Q: What does ML-DFT (r2SCAN) give for a neutral O vacancy in Sr2SnIrO6 (I4/m) (O-rich)?
A: The change in total magnetic moment is 0.00 μ_B.

Q: What does ML-r2SCAN+U give for a neutral tungsten vacancy defect in O6VWY (P1) (W-rich)?
A: The change in total magnetic moment is -1.46 μ_B.

Task: estimate the ML-DFT (r2SCAN) result for a neutral molybdenum vacancy defect in Ge6Mo6Nb (P6/mmm) (Mo-rich).
Answer: change in total magnetic moment -0.01 μ_B

Task: estimate the ML-DFT (r2SCAN) result for a neutral chromium vacancy defect in CrSe4Ta2 (C2/m) (Cr-rich).
Answer: change in total magnetic moment 2.63 μ_B

Task: estimate the ML-DFT (r2SCAN) result for a neutral antimony vacancy defect in PtSb3Sc5 (P63/mcm) (Sb-rich).
Answer: change in total magnetic moment 0.06 μ_B

Q: What does ML-DFT (r2SCAN) give for a neutral zinc vacancy defect in Al7CaZn5 (Imm2) (Zn-rich)?
A: The change in total magnetic moment is 0.00 μ_B.

Q: What does ML-DFT (r2SCAN) give for a neutral O vacancy in SiZr3O8 (P1) (O-rich)?
A: The change in total magnetic moment is 0.00 μ_B.

Q: What does ML-DFT (r2SCAN) give for a neutral gallium vacancy defect in ordered Ga0.75Al0.25N (P-43m) (Ga-rich)?
A: The change in total magnetic moment is 3.21 μ_B.